Output of a DFT surrogate for materials that may not exist (not simulated directly)

formula, symmetry, system, method, remark, result
AgIn3Mg2S4Te5, Pnnm, -, ML-r2SCAN+rVV10, -, "κL (avg., isotopically pure, 300 K, r2SCAN-BTE) 1.1 W/m·K"
lanthanum metaphosphate, Cc, -, ML-HSE, -, electronic dielectric constant 2.4
"In0.5Ga0.5As0.9375Sb0.0625–Ge0.9375Sn0.0625 heterointerface, (001) orientation, at the in-plane lattice constant of Ge", -, -, ML-HSE06 with spin–orbit coupling, this method failed a lab check, VBO (first layer − the second layer) -0.4 eV
C13H13N3O4, Pc, -, ML-HSE, -, predicted band gap Eg 2.9 eV
Y0.5Bi0.5Sc0.75Lu0.25O3/K0.5Na0.5Ta0.25Nb0.75O3 on PbHf0.75Ti0.25O3(001), -, -, an ML model of a dielectric-dependent hybrid with spin–orbit coupling, this method failed a lab check, VBO (first layer − the second layer) 0.6 eV
AmKS2, R-3m, -, ML-r2SCAN+rVV10, -, plasma energy ħω_p 1.3 eV
ordered In1.75Ga0.25O3, Pnn2, "neutral missing O atom, O-rich growth conditions", ML-r²SCAN, -, formation energy E_f 3.8 eV
BiOCl(001) (P4/nmm)/CuGaS2(110) (I-42d) heterojunction, -, -, ML-r2SCAN+rVV10 with HSE06 band edges, -, VBO (film − the substrate) -2.6 eV
Zr2GeN, P63/mmc, -, ML-r²SCAN, -, room-temperature resistivity 25 uOhm cm
AgAl11O17, Cmcm, "(130) surface, from the bulk band edges", ML-HSE, -, IP 6.8 eV
BiO6ScSr2, P21/c, substitutional C impurity at the O site, ML-HSE, further charges may be stable, charge-state transition level (0/-) referenced to the VBM 3.0 eV
crystalline Mo3ScN4/a-HfO2, -, -, ML-r²SCAN, a learned potential made the glass; this method failed a lab check, WF_eff 3.8 eV
amorphous B-Si-O (cation ratio B:Si = 75:25), -, -, ML-r²SCAN, a learned potential made the glass, static dielectric constant 3.6
β-Al1.25In0.25Ga0.5O3/β-Al0.5In0.25Ga1.25O3 on β-Ga2O3(010), -, -, an ML model of a dielectric-dependent hybrid with spin–orbit coupling, this method failed a lab check, CBO (second layer − the first layer) -0.5 eV
Mn2Fe3Pd3, Immm, (010) surface, ML-r²SCAN, -, electron work function 4.4 eV
Cl2MgO6, Pbca, -, ML-HSE, -, predicted band gap Eg 7.2 eV
amorphous As18Ge13Si19Se50, -, -, ML-r2SCAN+D3, a learned potential made the glass, ΔEf -0.2 eV/atom
Nb9PS7Y5, Pm-3n, -, ML-PBEsol with spin–orbit coupling, -, room-temperature resistivity 79 uOhm cm
amorphous Sm0.9Ge0.1O1.55 on SiGe, -, -, ML-r2SCAN with hybrid band edges, a learned potential made the glass; this method failed a lab check; 4f levels left out, conduction band offset (barrier for electrons) 1.9 eV
Ge2Mg4PdPt, P-6m2, -, ML-r²SCAN, -, formation energy from the elements -0.6 eV/atom
LaAlO3(01-12) (R-3c) on Nb3Au(100) (Pm-3n), -, -, ML-r2SCAN+rVV10, this method failed a lab check, interfacial work of separation 2.5 J/m²
amorphous Si32Sb6Te37Se25, -, -, an ML model of a learned potential, -, density (d) 3.9 g/cm^3
O10Si3SrY2, P21/m, -, ML-GW (G₀W₀@r2SCAN), -, predicted band gap Eg 7.9 eV
PaS4Sb, C2/m, -, ML-r2SCAN+rVV10, -, electron effective mass 4 m0
CoSc5, Cmmm, (010) surface, ML-r²SCAN, -, electron work function 3.3 eV
Ba5Ta4O15(0001) (P-3m1)/GeSb2Te4(0001) (R-3m) heterojunction, -, -, ML-r2SCAN+rVV10 with HSE06 band edges, -, VBO (film − the substrate) -1.6 eV
Y2Mg4C3Se, R-3m, (10-17) surface, an ML model of the study of adsorption in HSE06 (starting from r2SCAN's structures), -, hydrogen adsorption energy calculated with the HSE06 hybrid functional -0.9 eV
"CdS0.875Se0.125–Hg0.1875Cd0.8125Se heterointerface, (001) orientation, at the in-plane lattice constant of InP", -, -, ML-HSE06 with spin–orbit coupling, this method failed a lab check, VBO (first layer − the second layer) -0.7 eV
Cs2MnNp2Te6, C2/m, -, ML-r2SCAN+rVV10, -, predicted band gap Eg 0.6 eV
ML ZrNCl contacted by PdBi2, -, -, ML-r2SCAN+rVV10 with HSE06 band edges, this method failed a lab check, φBn 0.1 eV
"In0.5Ga0.5As–In0.375Al0.625As0.5Sb0.5 heterointerface, (001) orientation, at the in-plane lattice constant of AlAs0.9375P0.0625", -, -, ML-HSE06 with spin–orbit coupling, this method failed a lab check, VBO (first layer − the second layer) -0.4 eV
C3Co3HfSn2, I-42m, -, ML-PBEsol with spin–orbit coupling, -, room-temperature resistivity 47 uOhm cm